formula & space group & functional & modulus of elasticity in tension [GPa] \\
\hline
Ho3In14O30 & P1 & ML-r²SCAN+U & 138 \\
hexagonal Zn₇MgC₄ & #187 & ML-r2SCAN meta-GGA & 146 \\
rhombohedral ZnAcPO & #166 & ML-r2SCAN meta-GGA & 128 \\
monoclinic Cs₃TeAsSe & #11 & ML-r²SCAN+rVV10 & 16.8 \\